Estimates, from a fitted model

Columns: ML-estimated θ_D [K]; ML-estimated shear modulus [GPa]; ML-estimated bulk modulus [GPa]; ML-estimated Young modulus [GPa]
LaSr0.49Ba0.51NiO4 | 370, 61, 120, 153
cubic Li2Zr0.7Sc0.3 [Fd-3m, No. 227] | 290, 13, 32, 32.7
Cs3Au0.99Ag0.01O | 110, 6.8, 16, 18.3
orthorhombic SrK2GeSe4 [Ama2, No. 40] | 190, 12, 23, 30.6
Sc2B2PdIr5 | 330, 120, 260, 291
RuCeS2O | 290, 43, 110, 111
Pt2Zn20Tb | 310, 49, 100, 130
PrFeVO0.87F0.13 | 330, 51, 110, 133